{"formula": "MgTi12Fe14Sb3", "sg": "R3m", "xc": "ML-r²SCAN", "predicted band gap [eV]": 0.0}
{"formula": "U2Zr7C5Ru4", "sg": "Immm", "xc": "ML-r²SCAN", "shear modulus [GPa]": 90}
{"formula": "La4YTi4N10", "sg": "I4mm", "case": "(1 1 6)-oriented surface", "xc": "ML-RPBE", "adsorption energy of N by RPBE [eV]": -0.4}
{"formula": "SrCa2Zr2O7", "sg": "Cmc21", "xc": "ML-HSE", "predicted band gap [eV]": 5.3}
{"formula": "I4/mmm La2O2Te(101) on C2 BaTi2O5(10-1)", "xc": "ML-r2SCAN+rVV10 with HSE06 band edges", "valence offset (film less substrate) [eV]": 2.3}
{"formula": "Ba2ZnHgS4", "sg": "Pnma", "case": "K on Ba's site", "xc": "ML-r2SCAN+rVV10 with HSE06 band edges", "remark": "further charges may be stable", "transition level above valence band (0/-1) [eV]": 0.4}
{"formula": "amorphous Au71Ta29 oxynitride with 81% N", "xc": "ML-r2SCAN with HSE06's shift", "remark": "a learned potential made the glass; this method failed a lab check", "predicted Tauc gap [eV]": 2.2}
{"formula": "Tl3La2GdTe6", "sg": "C2/m", "xc": "ML-r2SCAN+rVV10", "mean electron effective mass [m_e]": 1.2}